Surrogate-model predictions for real and hypothetical materials.

crystal; space group; case; method; remark; result
MoTa on top of a-HfO2, interfacial oxygen 2 nm⁻²; -; -; ML-r2SCAN; "a learned potential made the glass; this method failed a lab check"; effective workfunction Φ_eff 3.9 eV
amorphous SiO2/HfO2 with an oxide layer of 50% Lu and 50% U; -; -; ML-r2SCAN; "a learned potential made the glass; this method failed a lab check; the HfO2 is largely crystalline"; ΔVt -0.10 V
ScCo2In; Pmma; (102) surface; ML-RPBE; -; E_ads of CH3 (RPBE) 0.4 eV
ZnGa2B2O7; Cmcm; (110) surface; ML-r²SCAN+rVV10; -; surface energy σ 1.1 J/m^2
Al2TeS2; I41md; -; ML-r²SCAN+rVV10; -; hole eff. mass 2.6 mₑ
(001)-oriented ZrTa3As2 surface; I4mm; -; ML-RPBE; -; ΔE_H (RPBE) -0.2 eV
a-(SiO2)0.667(Al2O3)0.28(Y2O3)0.053; -; -; an ML model of a learned potential; -; density 2.7 g/cm3
C in Al at 800 K; -; -; ML-r2SCAN; -; Gibbs free energy of grain boundary segregation -0.5 eV
a-(Ta2O5)0.439(Al2O3)0.187(TiO2)0.374; -; -; ML-r²SCAN+rVV10; a learned potential made the glass; density 6.1 g/cm3
Sr2Zn2As3; C2/m; selenium incorporated on the arsenic sublattice (SeAs); ML-HSE06; further charges may be stable; E(0/+) - E_VBM 0.6 eV
calcium scandium oxide; C2/m; -; ML-r2SCAN; -; static εr 18
Fm-3m CrN(100) on Fd-3m Si(100); -; -; ML-r²SCAN+rVV10 with HSE06 band edges; -; valence band discontinuity ΔEv (positive if higher in CrN) -0.7 eV
NpS3; P21/m; at 300 K; ML-r²SCAN+rVV10; -; isotopically pure κph 6 W/mK
ZnAl3P3Se; Pmn21; -; ML-HSEsol; -; static εr 9
C13H14Br2; P-1; -; ML-r²SCAN+rVV10; -; hole eff. mass 6 mₑ
Hg solute in Ni at 600 K; -; -; ML-r2SCAN; -; Gibbs free energy of grain boundary segregation -0.8 eV
a-Ag15Ga6Se79; -; -; ML-r²SCAN with HSE06's shift; "a learned potential made the glass; this method failed a lab check"; estimated optical band gap Eg from the Tauc plot 0.9 eV
monolayer PdSe2 on Cu(110); -; -; ML-r²SCAN+rVV10 with HSE06 band edges; this method failed a lab check; n-type Schottky barrier height 0.9 eV
(01-12)-oriented W6Co7 μ phase surface; -; -; ML-r2SCAN; -; workfunction 4.6 eV
(112)-oriented BaPd4As3 surface; P4/mmm; -; ML-r2SCAN; -; workfunction 3.9 eV
(001)-oriented Sr2LaAg5Se6 surface; C2/m; -; ML-r²SCAN+rVV10; -; ionization potential (IP) 5.4 eV
a-(SiO2)0.675(Y2O3)0.325; -; -; ML-r2SCAN; a learned potential made the glass; estimated energy gap including band tails 4.6 eV
SnGe3O8; Immm; Co on Sn's site; ML-r²SCAN with HSE06 band edges; further charges may be stable; E(−/0) - E_VBM 1.9 eV
a-(PbO)0.675(Y2O3)0.325; -; -; ML-r2SCAN; a learned potential made the glass; static relative permittivity εr 19
La5Ta2O12; P1; at 300 K; ML-r²SCAN+U; -; isotopically pure κph 4 W/mK
fcc Pd(111) contact on Ag2SiTe3(001) (P21/c); -; -; ML-r²SCAN+rVV10 with HSE06 band edges; this method failed a lab check; n-type Schottky barrier height 0.7 eV
Sc4Ti8Cu3Ir9; P-31m; neutral Cu vacancy, Cu-rich; ML-r2SCAN; -; defect formation energy 0.8 eV
C14H14IN3O2; P-1; -; ML-r²SCAN+rVV10; -; formation energy -0.1 eV atom⁻¹
NbWReSe6; P1; temperature: 300; ML-r²SCAN+rVV10; -; isotropic average of the lattice thermal conductivity tensor at room temperature without isotopic disorder (phonon Boltzmann equation, r2SCAN meta-GGA) 21 W/mK
Te2Se; P63mc; fluorine incorporated on the selenium sublattice (FSe), in the growth limit that most favours this defect; ML-r²SCAN+rVV10 with HSE06 band edges; further charges may be stable; defect formation energy at mid-gap 0.5 eV
Ti2CdGe; Pmma; -; ML-r2SCAN; -; estimated VBM–CBM gap 0.0 eV
YCoIrGe2; I-4m2; -; ML-r2SCAN; -; formation energy -0.7 eV atom⁻¹